Within ML-DFT (r2SCAN), Sc2ThFe4Rh2As2Ag4 [I4/mmm, No. 139] is found to have a predicted E_g of 0.00 eV.
a-B0.47P0.33Co0.16C0.04 was studied in ML-DFT (r2SCAN) (remark: a learned potential made the glass), where its energy of formation from the elements equals 0.00 eV/atom.
Within ML-hybrid DFT (HSE06), As replacing Si (As_Si) in SiO2 [P3_221, No. 154] (remark: further charges may be stable) is found to have a transition level ε(−/0) measured from the VBM of 4.46 eV.
amorphous gallium barium oxynitride (Ba/(Ga+Ba) = 0.43, N/(N+O) = 0.32) was studied in ML-r2SCAN with HSE06's shift (remark: a learned potential made the glass; this method failed a lab check), where its predicted E_Tauc equals 2.85 eV.
Within ML-DFT (r2SCAN), amorphous Co46B23Ti31 (remark: a learned potential made the glass) is found to have a ρ of 6.71 g cm⁻³.
Within ML-G0W0 with spin-orbit coupling, Cs2VH8Rh [P3121] is found to have a predicted E_g of 2.75 eV.
Within ML-r2SCAN+rVV10 with HSE06 band edges, a Sb-on-Al antisite defect (Sb_Al) in AlGaSb2 [P1, No. 1] (remark: further charges may be stable) is found to have a transition level ε(0/+) measured from the VBM of 0.77 eV.
Within ML-hybrid DFT (HSE06), KLu3F10 [P6_3mc, No. 186] is found to have a predicted E_g of 9.31 eV.
Y3Cu22Te7Rh28(0 1 0) [P2/c, No. 13] was studied in ML-RPBE, where its E_ad of O using RPBE equals 0.42 eV.
Sr2MgPd2 [C2/m] was studied in ML-DFT (r2SCAN), where its intraband plasma frequency equals 3.41 eV.
Within ML-r2SCAN with hybrid band edges, amorphous Si0.6Ba0.4O1.6 on GaP (remark: a learned potential made the glass; this method failed a lab check) is found to have an electron injection barrier of 2.05 eV.
Within ML-HSE06 with spin–orbit coupling, the InP/InAs1−xPx (x = 0.5) heterojunction, (001) orientation, at the in-plane lattice constant of In0.232Ga0.768As (remark: this method failed a lab check) is found to have a VBO (first layer relative to the second layer) of -0.34 eV.
CaYTe3Au [Cmcm, No. 63] was studied in ML-r2SCAN+rVV10, without spin-orbit coupling, averaged at 300 K, over all directions, where its avg. m_h* equals 0.43 m_0.
Within ML-hybrid DFT (HSE06), F replacing O (F_O) in RbZn2(HPO4)(PO4) [P-1, No. 2] (remark: further charges may be stable) is found to have a transition level ε(0/+) measured from the VBM of 4.18 eV.
NiFeNb4O12 [P2/m, No. 10] was studied in ML-DFT (r2SCAN), where its predicted E_g equals 0.35 eV.
Within ML-DFT (r2SCAN), AgInNpN3 [P-1] is found to have a hole effective mass m_h* of 2.14 m_0.
Within ML-r2SCAN with HSE06 band edges, O vacancy in CaCu2O2 [P2/m] (in the growth that favours it most) (remark: further charges may be stable) is found to have a formation energy with the Fermi level at midgap of 2.78 eV.
a-Si0.8Zr0.13Bi0.07O1.96 was studied in ML-r2SCAN+rVV10 (remark: a learned potential made the glass), where its ρ equals 2.93 g cm⁻³.
BaSbSe3(10-10) [P6_3/mmc, No. 194] was studied in ML-r2SCAN+rVV10, where its work function φ equals 4.21 eV.
Within ML-r2SCAN with hybrid band edges, the interface between TixZr1−xO2 (x = 0.8) and GaN (remark: a learned potential made the glass; this method failed a lab check) is found to have an electron injection barrier of 0.67 eV.
the interface between MgZnO3 and InGaAs2 was studied in ML-r2SCAN with hybrid band edges (remark: a learned potential made the glass; this method failed a lab check), where its electron injection barrier equals 1.40 eV.
Within ML-r2SCAN+rVV10 with HSE06 band edges, a Pd(100) contact to ML GeSe (remark: this method failed a lab check) is found to have an n-type Schottky barrier height of 0.84 eV.
Within ML-r2SCAN+rVV10, IrS2Br2 [C2/m, No. 12] (300 K) is found to have a k_L (no isotope scattering) of 8.2 W m-1 K-1.
MgAl3GeN5 [Pmn21] was studied in ML-r2SCANh (remark: without LO-TO splitting), where its highest phonon wavenumber at q = 0 (without LO–TO splitting) equals 838 1/cm.
In2AlO4(0 1 0) [C2/m, No. 12] was studied in ML-r2SCAN+rVV10, where its specific surface energy equals 1.23 J/m².
Ba2GeAs2TeO12 [C2/m, No. 12] was studied in ML-hybrid DFT (HSE06), where its predicted E_g equals 4.58 eV.
Within ML-r2SCAN+rVV10, a TaC(100) contact to ML HfSe2 is found to have an unrelaxed separation energy per unit area of 0.92 J/m².
The (001) surface of Zn2TeSe [I-42d] (from the bulk band edges) was studied in ML-r2SCAN+rVV10, where its E_vac − E_VBM equals 5.36 eV.
Within ML-r2SCAN+rVV10, In12Au6O(01-12) [R-3, No. 148] is found to have a work function φ of 4.22 eV.
A H interstitial (H_i) in CuInSe2 [I-42d, No. 122] was studied in an ML model of the study of a defect (r2SCAN, against HSE06's band edges) (remark: further charges may be stable), where its ΔH_f of the defect at E_F = E_VBM + E_g/2 in its most favorable growth limit equals 1.47 eV.
a-Sb0.85As0.15 was studied in ML-r2SCAN+rVV10 (remark: a learned potential made the glass), where its Young's modulus E equals 30.5 GPa.
Zn(0001) bonded to rhombohedral perovskite-structured LaAlO3(10−10) was studied in ML-r2SCAN+rVV10 (remark: this method failed a lab check), where its work of separation equals 0.71 J/m².